# Approximate values from a learned model

rhombohedral BiAlO₃(112̄0) covered by monoclinic ZrSe₃(001) by ML-r²SCAN+rVV10 -> interface dipole -0.41 eV